| compound | space group | case | theory | result |
|---|---|---|---|---|
| La7YMg14Ni2Pd4Ru4 | P4/mmm | - | ML-r²SCAN | ε″ (interband, 1.25 eV) 27.1 |
| GaCoPO4 | P2_1/c | - | ML-r²SCAN+U and HSE06 | highest polar longitudinal optical phonon frequency 1155 1/cm |
| AsTa7O19 | P-6c2 | - | ML-r²SCAN | integrated intensity of the strongest infrared absorption band 8491 km/mol |
| Y6BO5 | C2/m | - | ML-r²SCAN | Θ_D 529 K |
| CdPo(BO3)2 | R-3 | - | ML-r²SCAN shifted to the HSE06 gap+SOC | Δn(589 nm) 0.143 |
| Ag3Br2I2 | P-1 | - | ML-r²SCAN+rVV10 | 633 nm reflectance 10.0 % |
| LaZn3As3 | P1 | at 300 K | ML-r²SCAN+rVV10 | thermal diffusivity due to phonons 0.90 mm²/s |
| Ti3AlIrO | Cmmm | - | ML-r²SCAN | 450 nm reflectance 50.4 % |